Source of all values: a machine-learned model estimating the named method's output, not calculations or measurements. Some random noise has been added.

As for Ta at an interstitial site at the buried interface of Sb (arsenic type)-covered Si(110) (remark: an idealized interface), the segregation energy per atom (most stable interface position minus a position inside the semiconductor) with estimated r2SCAN comes out at -0.3 eV.
The estimated HSE06 prediction for the neutral-state binding energy of the nearest-neighbour pair of an extra Sc atom between lattice sites and one Pt atom in an interstitial position in bulk 2H-WSe2 is about 0.29 eV.
We report the estimated r2SCAN+rVV10 relaxed interfacial work of separation for Rh(111) bonded to VN(001) (rock salt structure) with H impurities at 3.3e14 cm⁻² in between (remark: this method has passed no lab check, and failed one on pairs that react) as 2.15 J/m².
For a film of Pd(001) on MgO(110) (rock salt structure) with N impurities at 1.0e15 cm⁻² at the interface (remark: this method failed a lab check: a work of adhesion's change between two substrates), the separation energy per unit area (after relaxation, impurity kept on the side that minimizes the energy) at the estimated r2SCAN+rVV10 level of theory is about 0.4 J/m².
For the pair dissociation energy (energy needed to split the neutral pair into isolated neutral defects) for the Pd_Ge substitutional defect and Ag at an interstitial site side by side in SiGe, ordered as zinc blende (the real alloy is random), the estimated HSE06 value is 1.83 eV.
The value we adopt for the estimated r2SCAN relaxed work of adhesion of the Mo(110)/LaScO3(001) (orthorhombic perovskite structure) stack with P at a coverage of 3/4 ML between the layers (remark: not checked against measurements) is 0.77 J/m².
As for a film of In(101) on X1 oxyorthosilicate-type La2SiO5(-101) with 5.5 atoms/nm² of Cr at the interface (remark: this method failed a lab check: a work of adhesion's change between two substrates), the relaxed work of separation (cost per unit area of detaching the film, with the impurity on the more favourable face) with estimated r2SCAN+rVV10 comes out at 0.8 J/m2.
Question: For Pt on the Ge sublattice as a nearest neighbour of substitutional Al on the Ge site in Ge (Fd-3m) (remark: all defects neutral), what is the pair binding energy in estimated HSE06? Answer: 0.6 eV.
Going by estimated HSE06, the pair dissociation energy (energy needed to split the neutral pair into isolated neutral defects) for Cr occupying one Mo site in the first coordination shell of Cu substituting for Mo in bulk 2H-MoS2 should be 0.73 eV.
For reference, the estimated HSE06 neutral complex binding energy for the nearest-neighbour configuration of Si on the O sublattice and an interstitial Au atom in La2O3 (P-3m1) is about 0.91 eV.
In the case of a single Ag interstitial adjacent to substitutional Fe on the Ge site in germanium, the neutral complex binding energy from estimated HSE06 is 1.5 eV.
Q: What is the estimated HSE06 pair binding energy (energy of the isolated neutral defects minus that of the neutral pair) for bulk 2H-WS2 with the La-on-W substitution sitting right next to Te on the S sublattice? A: 0.3 eV.
Our estimated r2SCAN estimate of the segregation energy (negative when the best interface site is more stable than a site inside the semiconductor) for N on a host lattice site at an interface site in the Rh2Si/Si(110) stack (remark: an idealized interface) is about -2.2 eV.
According to estimated HSE06, the incremental interstitial binding energy for the defect in germanium made by adding one Ru atom in an interstitial position to a vacancy decorated with four Bi on adjacent substitutional sites (remark: all defects neutral) equals 0.7 eV.
What does estimated HSE06 give for the total binding energy (energy released on assembling the neutral cluster from isolated neutral defects) of the vacancy-centred MgAs3V cluster in Si (Fd-3m)? 7.67 eV.
In this work, the complex binding energy (sum of the two neutral formation energies minus that of the neutral pair) for the Ta-on-Si substitution immediately neighbouring the Cr interstitial in silicon at the estimated HSE06 level is about 1.6 eV.
Note that the estimated r2SCAN interfacial segregation energy for an interstitial vanadium atom at the junction of ZrSi2 and SiGe(001) (remark: an idealized interface) is about -2.2 eV.
Method: estimated HSE06; property: binding energy (cost of moving the two defects far apart, all species neutral); structure: the nearest-neighbour pair of an extra Cu atom between lattice sites and a single Be atom replacing Ge in germanium; value: 1.8 eV.
